- amorphous Si51Sr34Sc15 oxynitride with 32% N: ML-r²SCAN (remark: a learned potential made the glass) formation energy E_f -2.6 eV atom⁻¹